Surrogate-model predictions

Formula  Theory  Remark  Work of separation [J/m²]
NdCd(110)/CaF2(110) junction  ML-predicted r2SCAN+rVV10  this method failed a lab check: work of separation  1.18
TiAl(101) on SrF2(110) (fluorite structure)  ML-predicted r2SCAN+rVV10  this method failed a lab check: a work of adhesion's change between two substrates  0.65
YOF(0001)/IrF3(0001) junction  ML-predicted r2SCAN+rVV10  -  0.4
P63/mmc Ti2GaN(0001) on Pnnm CuSe2(010)  ML-predicted r2SCAN+rVV10  -  3.8
LaPd3(100)/Hf3Te2(001) junction  ML-predicted r2SCAN+rVV10  -  1.37
Co2Si(001)/ScAlO3(100) junction  ML-predicted r2SCAN+rVV10  this method failed a lab check: work of separation  1.74
P42/mnm IrO2(100) on I4/mmm WSi2(110)  ML-predicted r2SCAN+rVV10  -  3.36
Pm-3m Ti3InN(110) on Im-3m Nb(111)  ML-predicted r2SCAN+rVV10  -  4.62
TbMg(111)/La10Si8O3(10-10) junction  ML-predicted r2SCAN+rVV10  -  1.69
BeSe(110)/LaYO3(001) junction  ML-predicted r2SCAN+rVV10  -  1.59
TiTc(111)/TaC(100) junction  ML-predicted r2SCAN+rVV10  -  3.6
NbPd3(112)/Ba5Ta4O15(0001) junction  ML-predicted r2SCAN+rVV10  this method failed a lab check: work of separation  1.2
TiAlN2(110) [rock salt (100)]/TiPtGe(100) junction  ML-predicted r2SCAN+rVV10  this method failed a lab check: work of separation  1.86
Pd(111)/NbGe2(10-10) junction  ML-predicted r2SCAN+rVV10  -  3.75
TiAlN2(001) [rock salt (100)]/Ta(100) junction  ML-predicted r2SCAN+rVV10  -  3.25
Fe(110)–ZnTiO3(10−14) (ilmenite type) interface  ML-predicted r2SCAN+rVV10  this method failed a lab check: a work of adhesion's change between two substrates  1.82
HfMo2(111)/MgAu(111) junction  ML-predicted r2SCAN+rVV10  -  3.17
Ni3Sn4(20-1)/TaNi3(010) junction  ML-predicted r2SCAN+rVV10  -  3.56
AlInAs2(112) [zincblende (110)]/BaZrO3(110) junction  ML-predicted r2SCAN+rVV10  -  1.41
Pm-3m YPt3(100) on Cmcm CrB(111)  ML-predicted r2SCAN+rVV10  -  4.1
Rh2P(111)/BaO(100) junction  ML-predicted r2SCAN+rVV10  this method failed a lab check: work of separation  0.9
LiTl(110)/Nb2B3(010) junction  ML-predicted r2SCAN+rVV10  -  2.24
Al(001)–Ti-terminated Ti2AlC(0001) (211 MAX type) interface  ML-predicted r2SCAN+rVV10  this method has passed no lab check, and failed one on pairs that react  4.08
YGe(001)/RbNdS2(0001) junction  ML-predicted r2SCAN+rVV10  this method failed a lab check: work of separation  0.24
NiAl(110)/YGa2(10-11) junction  ML-predicted r2SCAN+rVV10  -  2.4
Im-3m Fe(111) on Fm-3m KH(110)  ML-predicted r2SCAN+rVV10  this method failed a lab check: work of separation  0.99
TiSi2(001) (Cmcm)/AcH2(110) junction  ML-predicted r2SCAN+rVV10  -  1.26
VIr3(100)/SrCN2(01-12) junction  ML-predicted r2SCAN+rVV10  this method failed a lab check: work of separation  1.36
PtSi(011)/Ti3Al(20-21) junction  ML-predicted r2SCAN+rVV10  -  3.45
AlP(111)B/Bi2Te3(0001) junction  ML-predicted r2SCAN+rVV10  -  0.25
Ta4AlC3(0001)/SrWO4(001) junction  ML-predicted r2SCAN+rVV10  this method failed a lab check: work of separation  1.49
Li(100)/ZrMo2(100) junction  ML-predicted r2SCAN+rVV10  -  2.21